formula & symmetry & theory & hole density of states mass [m_e] \\
\hline
ScCsTe$_{2}$ & R-3m & ML-r²SCAN+rVV10 & 0.92 \\
Li$_{2}$C$_{3}$SiO$_{8}$ & C2/m & ML-r²SCAN+U & 10.9 \\
NpYRb$_{2}$Te$_{4}$ & P2/m & ML-r²SCAN+rVV10 & 1.09 \\
VSrBaF$_{6}$ & P-31c & ML-r²SCAN+U & 37.1 \\
C13H9CoN5O5 & C2/c & ML-r²SCAN+rVV10 & 12.8 \\
In$_{4}$CsSb$_{7}$Br$_{28}$Cl$_{4}$ & P-42m & ML-r²SCAN+U+rVV10 & 5.4 \\
AmAl$_{2}$S$_{4}$ & Cccm & ML-r²SCAN & 18.0 \\
TlBiMgO4 & Imma & ML-r²SCAN & 2.98 \\